# Neural-network predictions (not first-principles results)

## Ac₇Pt₅Tl (Cmcm, No. 63)
ML-r2SCAN results
rms Fermi velocity: 3.07 ×10⁵ m/s

## LaSc2Ni2 (C2/m)
ML-r2SCAN results
rms Fermi velocity: 2.68 ×10⁵ m/s